Machine-learning estimates, not calculations

estimated r²SCAN+rVV10 predicts that a fcc Cu (110)/cubic K2PtCl6 (111) stack (remark: this method failed a lab check: work of separation) has an interface separation energy of 1.01 J m-2.
estimated r²SCAN+rVV10 gives MgTiO3 (0001) (ilmenite type) with an Ag (001) overlayer (remark: this method failed a lab check: a work of adhesion's change between two substrates) a work of interfacial separation per unit area of 0.73 J m-2.
estimated r²SCAN+rVV10 predicts that an orthorhombic CrB (021)/hexagonal Be (10-11) stack has an interface separation energy of 5.28 J m-2.
estimated r²SCAN+rVV10 gives a CuAu-I-type MnPt (101)/monoclinic Nb2Se3 (10-1) stack an interface separation energy of 1.19 J m-2.
estimated r²SCAN+rVV10 predicts that Ta2O5 (110) (B-type pentoxide type) with a CuZn (110) overlayer (remark: this method failed a lab check: a work of adhesion's change between two substrates) has a work of interfacial separation per unit area of 0.93 J m-2.
estimated r²SCAN+rVV10 gives an α-Ti3SiC2 (0001)/orthorhombic Ru5Si3 (010) stack an interface separation energy of 5.16 J m-2.
estimated r²SCAN+rVV10 gives a tetragonal AgYTe2 (001)/monoclinic ScNbO4 (010) stack an interface separation energy of 0.61 J m-2.
estimated r²SCAN+rVV10 gives a trigonal Ni2In3 (01-11)/cubic V3Si (100) stack an interface separation energy of 2.95 J m-2.
estimated r²SCAN+rVV10 predicts that MoSi-terminated Mo3Si (001) (A15 type) with a Tl (0001) overlayer (remark: this method has passed no lab check, and failed one on pairs that react) has a work of interfacial separation per unit area of 1.64 J m-2.
estimated r²SCAN+rVV10 gives a hexagonal MoC (11-20)/tetragonal Pt3Ge (101) stack an interface separation energy of 4.32 J m-2.
estimated r²SCAN+rVV10 gives a cubic Rb2O (111)/InSe (0001) (P63/mmc) stack an interface separation energy of 0.32 J m-2.
estimated r²SCAN+rVV10 gives a rhombohedral RbLuSe2 (0001)/cubic AlAs (111)B stack an interface separation energy of 0.61 J m-2.
estimated r²SCAN+rVV10 gives an orthorhombic Pt2Ge3 (100)/body-centered cubic Li (110) stack an interface separation energy of 2.38 J m-2.
estimated r²SCAN+rVV10 predicts that Pm-3m LuPd(100) on Pm-3m ZrRh3(110) has an interface separation energy of 4.72 J m-2.
estimated r²SCAN+rVV10 predicts that Pnnm Zr2Se(110) on P-3m1 Zr5Te6(11-20) has an interface separation energy of 2.28 J m-2.
estimated r²SCAN+rVV10 gives Pm-3m LaCd(110) on Pm-3m CuAu3(110) an interface separation energy of 3.27 J m-2.
estimated r²SCAN+rVV10 predicts that an orthorhombic ScSi (010)/tetragonal YSi2 (101) stack has an interface separation energy of 1.74 J m-2.
estimated r²SCAN+rVV10 gives Pnnm CrB4(001) on P212121 BaSiO3(001) (remark: this method failed a lab check: work of separation) an interface separation energy of 1.45 J m-2.
estimated r²SCAN+rVV10 predicts that a hexagonal Mg (0001)/trigonal Rb2PtC2 (10-10) stack (remark: this method failed a lab check: work of separation) has an interface separation energy of 0.24 J m-2.
estimated r²SCAN+rVV10 gives a body-centered cubic Ta (110)/chalcopyrite CuAlTe2 (110) stack (remark: this method failed a lab check: work of separation) an interface separation energy of 2.31 J m-2.
estimated r²SCAN+rVV10 gives B-terminated MgB2 (10−14) (aluminium diboride type) with a Ce (111) overlayer (remark: this method has passed no lab check, and failed one on pairs that react) a work of interfacial separation per unit area of 2.7 J m-2.
estimated r²SCAN+rVV10 gives a CdI2-type PdTe2 (0001)/cubic YH2 (110) stack an interface separation energy of 1.81 J m-2.
estimated r²SCAN+rVV10 gives a hexagonal Zr5Al3C (10-10)/hexagonal Ta2AlC (0001) stack an interface separation energy of 4.42 J m-2.
estimated r²SCAN+rVV10 predicts that a fcc Cu (111)/cubic LaPb3 (111) stack has an interface separation energy of 2.04 J m-2.
estimated r²SCAN+rVV10 gives R-3c Zr3O(10-11) on Fd-3m YNi2(100) an interface separation energy of 3.39 J m-2.
estimated r²SCAN+rVV10 gives a hexagonal Nb2GaC (10-10)/NaCl-type HgPo (110) stack an interface separation energy of 1.82 J m-2.
estimated r²SCAN+rVV10 gives PtCoO2 (01−12) (delafossite type) with a Ti (0001) overlayer (remark: this method has passed no lab check, and failed one on pairs that react) a work of interfacial separation per unit area of 5.17 J m-2.
estimated r²SCAN+rVV10 gives Ni2Si (210) (Co2Si type) with a Ni (111) overlayer (remark: this method has passed no lab check, and failed one on pairs that react) a work of interfacial separation per unit area of 4.54 J m-2.
estimated r²SCAN+rVV10 gives a face-centered cubic Pt (110)/tetragonal CoSn2 (100) stack an interface separation energy of 3.51 J m-2.
estimated r²SCAN+rVV10 gives an orthorhombic Ir2Si (100)/cubic Li2S (110) stack (remark: this method failed a lab check: work of separation) an interface separation energy of 1.43 J m-2.
estimated r²SCAN+rVV10 gives a W5Si3-type V5Si3 (100)/orthorhombic perovskite BaTiO3 (100) stack (remark: this method failed a lab check: work of separation) an interface separation energy of 3.15 J m-2.
estimated r²SCAN+rVV10 predicts that a B2 TmTl (111)/tetragonal MgF2 (101) stack (remark: this method failed a lab check: work of separation) has an interface separation energy of 1.11 J m-2.